# Machine-learning estimates (not first-principles results)

ML-hybrid DFT (HSE06) run on cubic Ge12In3K3Si8 (No. 223) finished: estimated band gap E_g = 1.00 eV
ML-hybrid DFT (HSE06) run on orthorhombic MoO5Sr2 (No. 55) finished: estimated band gap E_g = 3.36 eV
ML-DD-r²SCANH with spin-orbit coupling run on Ca3Cu2Sc2O5S2 (I4/mmm) finished: estimated band gap E_g = 3.57 eV
ML-hybrid DFT (HSE06) run on orthorhombic MgN3NaSi (No. 62) finished: estimated band gap E_g = 3.63 eV
ML-hybrid DFT (HSE06) run on tetragonal IrMn2Pd (No. 139) finished: estimated band gap E_g = 0.00 eV
ML-hybrid DFT (HSE06) run on CaMnGeO4(OH) (P212121) finished: estimated band gap E_g = 2.71 eV
ML-evGW0 run on GdInO3 (Pm-3m) finished: estimated band gap E_g = 3.37 eV
ML-hybrid DFT (HSE06) run on orthorhombic La8Mg7S2Te14Zn (No. 25) finished: estimated band gap E_g = 0.00 eV